Approximate values from a learned model for known or invented materials (not calculations).

formula & symmetry & case & method & result \\
\hline
Zr6Cd4BiRu4 & I4 & (112) surface & ML-RPBE & DFT-RPBE OH adsorption energy -1.66 eV \\
Sr$_3$Ag$_3$Ga & C2/m & (20$\bar{1}$) surface & ML-RPBE & RPBE adsorption energy of N -0.05 eV \\
Y$_6$InPtN$_2$ & R$\bar{3}$m & (01$\bar{1}$2) surface & ML-RPBE & DFT-RPBE NH adsorption energy -1.36 eV \\
La3GeSe2 & Cmcm & (100) surface & ML-DFT-r2SCAN & ΔE$_{ads}$(NH$_3$) at the r²SCAN level -0.78 eV \\